Q: What does ML-DFT-r2SCAN give for the (110) surface of Rb2InSb5P6O30 (space group Cc)?
A: The E_vac − E_VBM is 6.54 eV.